Learned estimates of DFT results for known or invented materials (not simulated directly):

compound & space group & case & functional & remark & result \\
\hline
Ge3 S10 Sc20 Sn2 & P$\bar{6}$2m & (0001) slab & ML-RPBE & - & adsorption energy of N by RPBE -2.38 eV \\
As1 Fe1 O1 Sr1 & P6$_{3}$mc & calculated at 300 K & ML-r2SCAN & - & isotopically pure lattice thermal conductivity 9.3 W/(m K) \\
Hf(0001)/TeO$_{2}$(100) (paratellurite type) interface & - & - & ML-r2SCAN+rVV10 with HSE06 band edges & - & electron barrier 1.73 eV \\
amorphous Ti0.6Ga0.4O1.1N0.47 on monolayer WSe2 & - & - & ML-r2SCAN with hybrid band edges & a learned potential made the glass; this method failed a lab check & electron barrier -0.01 eV \\
non-crystalline Ta$_{0.69}$Al$_{0.18}$Zn$_{0.07}$Zr$_{0.06}$O$_{2.19}$ & - & - & ML-r2SCAN+rVV10 & a learned potential made the glass & Young's modulus 98 GPa \\
ZnTiN2 & I-42d & (110) surface & ML-r2SCAN & - & ionization energy 4.65 eV \\
Ba1 Mg1 O2 & Cmcm & Ho substituting for Ba, at the chemical potential limit most favorable to the defect & ML-r2SCAN with HSE06 band edges & further charges may be stable & formation energy with Fermi level in mid gap 0.11 eV \\
Rh2Sn on AlSb(001) & - & - & ML-r2SCAN & - & interface energy -0.02 J/m² \\